Compound; Symmetry; System; Theory; Surface energy [J/m²]
rhombohedral PbZn2ZrO6(11-20) slab; R3; -; ML-r²SCAN; 1.20
B2VO6; P42/mnm; (110) surface; ML-r2SCAN+U+rVV10; 0.42
tetragonal NdCu2P2(101) slab; P4/nmm; -; ML-r²SCAN; 0.96
monoclinic Ca2InRuO6(010) slab; C2/m; -; ML-r²SCAN; 1.35